Q: What does ML-DFT-r2SCAN give for Ba13Mg8Sn7Au10 [No. 123]?
A: The bulk modulus is 35.9 GPa.